Values estimated by a neural network for possibly hypothetical materials (not simulated directly).

[ML-r2SCAN] orthorhombic Na₂Si₄H₇N₇ (space group Cmc2₁, no. 36): elastic modulus = 81 GPa
[ML-r²SCAN+rVV10] rhombohedral Na₂Ca₇O₈ (space group R3̄m, no. 166): elastic modulus = 166 GPa
[ML-r2SCAN] tetragonal Hf₂MoAu (space group P4/mmm, no. 123): elastic modulus = 137 GPa
[ML-r2SCAN] Hf4CuNi2Se5 (space group I4/m): elastic modulus = 108 GPa